Source of all values: a machine-learned model estimating the named method's output, not calculations or measurements. Some random noise has been added.

For an extra Au atom between lattice sites placed at the Sb-on-Si(110) interface (remark: an idealized interface), we find the surrogate DFT-r2SCAN segregation energy per dopant atom to be -2.1 eV.
The value we adopt for the surrogate DFT-r2SCAN segregation energy (minimum dopant energy over interface sites minus its energy within the semiconductor) of an extra Cu atom between lattice sites placed at the a-Zr0.6Tm0.4O1.54N0.17-on-Si(100) interface (remark: an idealized interface; a learned potential made the glass) is about -1.8 eV.
Next is the Ru interstitial located at the Ge(100)/ZrSi boundary (remark: an idealized interface), where surrogate DFT-r2SCAN puts the interfacial segregation energy (energy at the preferred interface site, taking the semiconductor interior as zero) at -3.7 eV.
For Sn on the Si sublattice at the interface between TiB and Si(100) (remark: an idealized interface), surrogate DFT-r2SCAN gives the interface segregation energy (referenced to the dopant inside the semiconductor, negative if the best interface site attracts it) as -0.4 eV.
For the segregation energy (best interface site versus semiconductor bulk, negative values favour pile-up) of a single Li interstitial at the a-B0.9Hf0.1O1.55/Si(100) interface (remark: an idealized interface; a learned potential made the glass), surrogate DFT-r2SCAN yields about -1.46 eV.
Entry for C occupying one Si site located at the Si(100)/Yb (fcc) boundary (remark: an idealized interface): surrogate DFT-r2SCAN dopant segregation energy (best interface site relative to the semiconductor interior, negative if the interface is preferred) = about -0.1 eV.
The surrogate DFT-r2SCAN segregation energy per atom (most stable interface position minus a position inside the semiconductor) for an extra Mn atom between lattice sites in the interfacial region of NiGe (MnP type)/Si(111) (remark: an idealized interface) is -1.8 eV.
For substitutional Bi at the plane of contact between PdCu3 and Si(111) (remark: an idealized interface), the surrogate DFT-r2SCAN solute segregation energy (energy with the dopant at its preferred interface site less that with it in the semiconductor) is -1.27 eV.
For Cu at an interstitial site sitting between the YSi (CrB type) film and the Ge(110) surface (remark: an idealized interface), surrogate DFT-r2SCAN gives the minimum segregation energy (interface minus semiconductor interior, at the most favourable site) as -1.7 eV.
[surrogate DFT-r2SCAN] The dopant segregation energy for an extra Zr atom between lattice sites where WGe2 (MoSi2 type) meets Ge(111) (remark: an idealized interface) is -2.0 eV.
Within surrogate DFT-r2SCAN, the segregation energy (minimum dopant energy over interface sites minus its energy within the semiconductor) for one Pt atom in an interstitial position at the Sb/Ge(110) interface (remark: an idealized interface) comes to -1.7 eV.
Method: surrogate DFT-r2SCAN; property: segregation energy (final minus initial energy as the dopant leaves the semiconductor interior for the best interface site); structure: Sn substituting for Si at the interface of Pd3B (relaxed from COD 1511295) on Si(100) (remark: an idealized interface); value: about -0.1 eV.
Turning to an extra Hf atom between lattice sites at an interface site in the PdGa/Si(111) stack (remark: an idealized interface), the surrogate DFT-r2SCAN segregation energy (best interface site versus semiconductor bulk, negative values favour pile-up) amounts to -2.6 eV.
The interface segregation energy (referenced to the dopant inside the semiconductor, negative if the best interface site attracts it) that surrogate DFT-r2SCAN assigns to the Fe_i defect at the NbCr2 (relaxed from COD 1524739)/Si(100) interface (remark: an idealized interface) is -2.9 eV.
When substitutional Zn on the Ge site placed at the NbB-on-Ge(111) interface (remark: an idealized interface) is treated with surrogate DFT-r2SCAN, the segregation energy per atom (most stable interface position minus a position inside the semiconductor) is about -1.0 eV.
